Machine-learning estimates, not calculations

With ML-estimated r2SCAN+rVV10, we obtain for the RuAl(110)/TaB(101) interface (remark: this method has passed no lab check, and failed one on pairs that react) a work of separation of 4.1 J/m^2.
With ML-estimated r2SCAN+rVV10, we obtain for TiSi2(010) (Cmcm) on a bcc V(100) substrate a work of separation of 4.51 J/m^2.
Calculations on Pm-3m ScAl3(100) on Cmcm V2B3(010) with ML-estimated r2SCAN+rVV10 yield a work of separation of 5.07 J/m^2.
With ML-estimated r2SCAN+rVV10, we obtain for cubic Ir(111) on a cubic HfO2(111) substrate (remark: this method failed a lab check: work of separation) a work of separation of 1.39 J/m^2.
Calculations on orthorhombic Sr2Si(100) on a hexagonal GaN(10-10) substrate with ML-estimated r2SCAN+rVV10 yield a work of separation of 1.59 J/m^2.
Calculations on cubic NdSe(100) on a hexagonal AuSn(10-11) substrate with ML-estimated r2SCAN+rVV10 yield a work of separation of 1.5 J/m^2.
Calculations on Pm-3m RuAl(110) on R-3m Ba2NF(10-14) with ML-estimated r2SCAN+rVV10 (remark: this method failed a lab check: work of separation) yield a work of separation of 1.46 J/m^2.
With ML-estimated r2SCAN+rVV10, we obtain for cubic ZrIr3(111) on a trigonal MgCl2(0001) substrate (remark: this method failed a lab check: work of separation) a work of separation of 0.39 J/m^2.
Calculations on monoclinic Co2Al9(101) on a hexagonal K3Sb(0001) substrate with ML-estimated r2SCAN+rVV10 (remark: this method failed a lab check: work of separation) yield a work of separation of 1.07 J/m^2.
Calculations on bcc Nb(110) on a hexagonal HfB2(0001) substrate with ML-estimated r2SCAN+rVV10 yield a work of separation of 6.78 J/m^2.
Calculations on fcc Th(111) on a cubic ScPd3(111) substrate with ML-estimated r2SCAN+rVV10 yield a work of separation of 3.22 J/m^2.
Calculations on CsCl-type LiTl(111) on a bcc Ta(111) substrate with ML-estimated r2SCAN+rVV10 yield a work of separation of 3.07 J/m^2.